# A fitted model's guesses for real and hypothetical materials (not calculations)

Calculations on Ti2SbAsS2 (P-4m2) with ML-r2SCAN yield a reflectance (633 nm) of 49 %.
With ML-r2SCAN, we obtain for YAlGa8Ru2Pt2Rh2 (R-3m) a reflectance (633 nm) of 51 %.
With ML-r2SCAN, we obtain for Zn4Cu20Ag7Au intermetallic (R-3) a reflectance (633 nm) of 83 %.
With ML-r2SCAN, we obtain for ScV4Ni5Sn5 (Pm-3n) a reflectance (633 nm) of 52 %.
Calculations on Ca6Mn3Al15Cu4Pd2 (Cm) with ML-r2SCAN yield a reflectance (633 nm) of 58 %.
Calculations on Ba2Si2Zn3 (C2/m) with ML-r2SCAN yield a reflectance (633 nm) of 45 %.
With ML-r2SCAN, we obtain for AgTiWRu intermetallic (C222) a reflectance (633 nm) of 59 %.
With ML-r2SCAN, we obtain for SrRh2Ag3 intermetallic (Cmc2_1) a reflectance (633 nm) of 58 %.
Calculations on dysprosium molybdenum selenide (DyMo6Se4) (P-6m2) with ML-r2SCAN yield a reflectance (633 nm) of 49 %.
Calculations on thulium arsenide (TmAs) (Fm-3m) with ML-r2SCAN yield a reflectance (633 nm) of 38 %.
With ML-r2SCAN, we obtain for Na2Th4Te3S3 (P-3m1) a reflectance (633 nm) of 28 %.
Calculations on EuIr4Si2 (P42/mnm) with ML-r2SCAN yield a reflectance (633 nm) of 51 %.
With ML-r2SCAN, we obtain for Zr2NbAlCu4Pd4 (Amm2) a reflectance (633 nm) of 54 %.
With ML-r2SCAN, we obtain for nickel boride (Ni6B) (C2/c) a reflectance (633 nm) of 66 %.
With ML-r2SCAN, we obtain for barium platinum gallium germanide (BaPt2GaGe) (P4/nmm) a reflectance (633 nm) of 61 %.
Calculations on SrCaInCuC (P21/m) with ML-r²SCAN+rVV10 yield a reflectance (633 nm) of 53 %.
With ML-r2SCAN, we obtain for SrMg2Ga4Al (R-3m) a reflectance (633 nm) of 74 %.
With ML-r2SCAN, we obtain for Ca2Ir3B5 (C2) a reflectance (633 nm) of 41 %.
With ML-r2SCAN, we obtain for HoFeAl5 intermetallic (P-4m2) a reflectance (633 nm) of 55 %.
Calculations on Zr2IrTi8 intermetallic (P4/mmm) with ML-r2SCAN yield a reflectance (633 nm) of 57 %.
With ML-r²SCAN+rVV10, we obtain for calcium aluminum bismuth arsenide (Ca2AlBiAs) (P2_1/m) a reflectance (633 nm) of 35 %.
Calculations on hafnium scandium titanium sulfide (Hf3Sc6TiS12) (Imm2) with ML-r2SCAN yield a reflectance (633 nm) of 49 %.
Calculations on La2ZnGa17Pd3 intermetallic (R-3m) with ML-r2SCAN yield a reflectance (633 nm) of 70 %.
With ML-r2SCAN, we obtain for indium antimonide (InSb2) (I4/mmm) a reflectance (633 nm) of 75 %.